Machine-learning estimates for materials that may not exist (not simulated directly)

Q: What does ML-HSE06+SOC give for the AlAs/Ga0.0625Al0.9375P heterojunction, coherently strained to (110)-oriented GaP (remark: this method failed a lab check)?
A: The electron barrier from the first layer into the second is 0.10 eV.

Q: What does ML-HSE06+SOC give for the In0.5625Al0.4375As0.4375P0.5625/Ga0.3125In0.6875P heterojunction, coherently strained to (001)-oriented GaAs (remark: this method failed a lab check)?
A: The electron barrier from the first layer into the second is -0.28 eV.

Q: What does ML-HSE06+SOC give for the Ga0.375Al0.625As/Al0.75Ga0.25As0.6875P0.3125 heterojunction, coherently strained to (001)-oriented GaAs (remark: this method failed a lab check)?
A: The electron barrier from the first layer into the second is -0.22 eV.

Q: What does ML-HSE06+SOC give for the Hg0.625Cd0.375S0.3125Se0.6875/CdSe0.4375S0.5625 heterojunction, coherently strained to (001)-oriented InP (remark: this method failed a lab check)?
A: The electron barrier from the first layer into the second is 0.76 eV.

Task: estimate the ML-HSE06+SOC result for In0.3125Ga0.6875As/Al0.1875Ga0.8125As on InP(001) (remark: this method failed a lab check).
Answer: electron barrier from the first layer into the second 0.34 eV

Q: What does ML-HSE06+SOC give for the In0.4375Ga0.5625As0.75P0.25/Ga0.75Al0.25Sb heterojunction, coherently strained to (001)-oriented GaAs0.875Sb0.125 (remark: this method failed a lab check)?
A: The electron barrier from the first layer into the second is 0.45 eV.

Q: What does ML-HSE06+SOC give for the Mg0.75Cd0.25S/Ge0.59375Si0.40625 heterojunction, coherently strained to (001)-oriented GaAs (remark: this method failed a lab check)?
A: The electron barrier from the first layer into the second is -0.19 eV.

Q: What does ML-HSE06+SOC give for Al0.9375Ga0.0625N/Mg0.1875Zn0.8125O on ZnO(0001) (remark: this method failed a lab check)?
A: The electron barrier from the first layer into the second is -1.26 eV.

Q: What does ML-HSE06+SOC give for In0.6875Ga0.3125P/Al0.625In0.375As0.1875Sb0.8125 on In0.6875Ga0.3125As(001) (remark: this method failed a lab check)?
A: The electron barrier from the first layer into the second is 0.68 eV.

Q: What does ML-HSE06+SOC give for Si0.96875Sn0.03125/Si0.71875Ge0.28125 on Si0.25Ge0.75(001) (remark: this method failed a lab check)?
A: The electron barrier from the first layer into the second is 0.16 eV.

Task: estimate the ML-HSE06+SOC result for the In0.375Al0.375Ga0.25As/GaAs heterojunction, coherently strained to (001)-oriented GaSb (remark: this method failed a lab check).
Answer: electron barrier from the first layer into the second -0.25 eV

Q: What does ML-HSE06+SOC give for the Zn0.25Mg0.75S0.4375Te0.5625/Cd0.625Mg0.375Se0.9375Te0.0625 heterojunction, coherently strained to (001)-oriented ZnTe (remark: this method failed a lab check)?
A: The electron barrier from the first layer into the second is -0.91 eV.

Task: estimate the ML-HSE06+SOC result for the Ga0.125In0.875As/In0.625Al0.125Ga0.25As0.0625P0.9375 heterojunction, coherently strained to (001)-oriented GaAs0.6875Sb0.3125 (remark: this method failed a lab check).
Answer: electron barrier from the first layer into the second 0.69 eV

Task: estimate the ML-HSE06+SOC result for In0.75Al0.1875Ga0.0625As/Zn0.1875Cd0.8125S0.6875Se0.3125 on ZnTe(001) (remark: this method failed a lab check).
Answer: electron barrier from the first layer into the second 0.15 eV

Task: estimate the ML-HSE06+SOC result for the Ga0.5625In0.4375As/In0.625Ga0.375As0.625Sb0.375 heterojunction, coherently strained to (001)-oriented InP (remark: this method failed a lab check).
Answer: electron barrier from the first layer into the second 0.10 eV

Task: estimate the ML-HSE06+SOC result for the Ga0.625Al0.375As/GaP0.1875As0.8125 heterojunction, coherently strained to (001)-oriented GaAs (remark: this method failed a lab check).
Answer: electron barrier from the first layer into the second -0.20 eV

Q: What does ML-HSE06+SOC give for the CdSe0.4375S0.5625/GaP0.3125As0.6875 heterojunction, coherently strained to (001)-oriented Al0.5625Ga0.4375P (remark: this method failed a lab check)?
A: The electron barrier from the first layer into the second is 0.94 eV.

Task: estimate the ML-HSE06+SOC result for the Ga0.375In0.625As/GaAs heterojunction, coherently strained to (001)-oriented GaAs (remark: this method failed a lab check).
Answer: electron barrier from the first layer into the second 0.47 eV

Task: estimate the ML-HSE06+SOC result for In0.5Ga0.5As0.875P0.125/In0.125Al0.875As0.25P0.75 on GaAs(001) (remark: this method failed a lab check).
Answer: electron barrier from the first layer into the second 0.20 eV

Task: estimate the ML-HSE06+SOC result for the AlAs/In0.1875Al0.3125Ga0.5As heterojunction, coherently strained to (001)-oriented InAs (remark: this method failed a lab check).
Answer: electron barrier from the first layer into the second -0.27 eV

Q: What does ML-HSE06+SOC give for the In0.375Ga0.625As0.75P0.25/Zn0.625Cd0.375S0.375Se0.625 heterojunction, coherently strained to (001)-oriented GaAs (remark: this method failed a lab check)?
A: The electron barrier from the first layer into the second is 0.00 eV.

Q: What does ML-HSE06+SOC give for InP/In0.6875Ga0.3125P on GaAs0.4375Sb0.5625(110) (remark: this method failed a lab check)?
A: The electron barrier from the first layer into the second is -0.07 eV.

Task: estimate the ML-HSE06+SOC result for the Ga0.8125In0.1875As/In0.625Al0.0625Ga0.3125As0.625P0.375 heterojunction, coherently strained to (001)-oriented InP (remark: this method failed a lab check).
Answer: electron barrier from the first layer into the second 0.09 eV

Q: What does ML-HSE06+SOC give for the Sn0.125Ge0.875/Si0.15625Ge0.71875Sn0.125 heterojunction, coherently strained to (001)-oriented Ge (remark: this method failed a lab check)?
A: The electron barrier from the first layer into the second is 0.10 eV.